Estimates, from a fitted model

For each compound: ML-estimated coefficient of thermal conductivity [W/m·K]; ML-estimated characteristic Debye temperature [K]
rhombohedral Al4As4MgSe (R3m, no. 160) = 11.8 350
Mn3Cd6Si2 = 10.9 260
Sr(HS)2 = 3.91 240
CeCu4P3 = 10.7 330
CdSbO = 2.27 200
Cs2Al2AgF9 = 0.98 280
Rb2Ba2CoCl8 = 0.77 190
InSCl = 1.97 200
MnHgTe2 (I-42d) = 1.22 150
Ca0.5Y0.5B6 = 36.5 950
Ca2.958Mn0.0029Al1.94Fe0.099Cu0.0001Si3O12 = 7.2 820
Sc2Ge2O7 = 7.2 560
Hf0.1Zr0.9B2 = 108 880
CaFPbBiS3 = 0.92 220
NaCoSb = 6.4 230
Ba4ErAl3O10 = 1.46 380